Estimates, from a fitted model

ML-estimated bandgap [electronvolts]
YCoS3: 0.76
Na2HgGeS4: 2.6
RbTbSe4: 1.7
AgKPbS3: 1.5
CsCl0.8Br0.2: 7.6
orthorhombic SrAg2GeTe4 (I222, no. 23): 0.9
Sb0.27Bi1.68S2.9585O0.0915: 1.2
Ba5O6Sr: 4.1